Task: estimate the ML-r2SCAN+U+rVV10 result for K<sub>3</sub>Rb<sub>3</sub>Ti<sub>2</sub>CrBr<sub>15</sub> (No. 2).
Answer: m<sub>h</sub> 8.8 mₑ

Task: estimate the ML-PBEsol + spin-orbit coupling result for LaIrGa<sub>2</sub> (No. 147).
Answer: electrical resistivity at 300 K 70 μΩ·cm

Q: What does ML-r2SCAN+rVV10 with HSE06 band edges give for a ZrH<sub>2</sub>(112)/CdSnAs<sub>2</sub>(110) Schottky contact (remark: this method failed a lab check)?
A: The electron Schottky barrier is -0.35 eV.

Task: estimate the ML-RPBE result for the Rb<sub>5</sub>Ag<sub>42</sub> (201) surface (No. 65).
Answer: adsorption energy of atomic hydrogen at the GGA-RPBE level -0.01 eV

Q: What does ML-HSE06 give for AlCr<sub>2</sub>VS<sub>6</sub> (No. 146)?
A: The predicted electronic band gap is 1.51 eV.

Q: What does ML-r2SCAN+rVV10 give for α-In<sub>2</sub>Se<sub>3</sub> monolayer (octahedral In down) in contact with Bi(01-12)?
A: The ideal work of separation (unrelaxed) is 0.38 J/m2.

Q: What does ML-r2SCAN+rVV10 with HSE06 band edges give for a ScN(100)/SnO<sub>2</sub>(100) stack, lattice match 2?
A: The VBM of ScN relative to SnO<sub>2</sub> is 3.16 eV.

Task: estimate the ML-DD-RSH-CAM result for Sc on Al's site in PKU-5 (Al4B6O15) (remark: further charges may be stable).
Answer: (1-/0) defect level above the top of the valence band 8.11 eV

Task: estimate the ML-r2SCAN result for the La<sub>10</sub>In<sub>2</sub>GaCu<sub>2</sub>Ir<sub>2</sub> (100) surface (No. 35).
Answer: surface formation energy 0.80 J/m2

Q: What does ML-r2SCAN+rVV10 give for Rb3Zn2InBi3 (Pmmn)?
A: The E<sub>f</sub> is -0.35 eV/atom.

Task: estimate the ML-r2SCAN+rVV10 result for Mg<sub>4</sub>TiN<sub>4</sub> (No. 58).
Answer: E<sub>f</sub> -1.17 eV/atom

Q: What does ML-r2SCAN give for the (10-11) surface of La2MgInGa12Ge (R-3m)?
A: The surface formation energy is 0.66 J/m2.

Q: What does ML-r2SCAN give for CaAuCu<sub>10</sub> (No. 47)?
A: The E<sub>f</sub> is -0.06 eV/atom.

Q: What does ML-r2SCAN with HSE06's shift give for glassy In<sub>0.47</sub>Zn<sub>0.32</sub>Si<sub>0.21</sub>O<sub>x</sub> (remark: a learned potential made the glass; this method failed a lab check)?
A: The predicted optical gap E<sub>opt</sub> from Tauc extrapolation is 2.65 eV.

Task: estimate the ML-HSE06 result for NaMg4Zn2GaSO7 (#14).
Answer: electronic dielectric constant 3.35

Task: estimate the ML-r2SCAN result for a dilute Ca impurity in face-centered cubic Pt.
Answer: solution enthalpy referenced to the pure solute element -2.30 eV